Estimates from a network trained on simulations for materials that may not exist (not first-principles results)

| Crystal | Symmetry | Case | Functional | Result |
|---|---|---|---|---|
| La6Al2Cd3Te12Se3 (1 1 0) | P-1, No. 2 | from the bulk band edges | ML-HSE | ionization energy 5.62 eV |
| Ag3SiF7 | P4/mbm, No. 127 | - | ML-r²SCAN | ε(0) 10.0 |
| 1L-MoSSe (S side down) in contact with In(001) | - | - | ML-r2SCAN+rVV10 | unrelaxed work of separation W_sep 0.45 J/m² |
| Co2Si on ZnO(000-1) | - | - | ML-r²SCAN | interface energy per unit area 1.15 J/m² |